At the ML-r2SCAN level, a ScIn3/InGaAs2(001) Schottky junction shows an interface energy of 0.21 J/m².

At the ML-r2SCAN level, an Ir/InP(110) Schottky junction shows an interface energy of 0.66 J/m².

At the ML-r2SCAN level, a RhTe/CdTe(001) Schottky junction shows an interface energy of 0.48 J/m².

At the ML-r2SCAN level, a Sm/GaP(110) Schottky junction shows an interface energy of -2.94 J/m².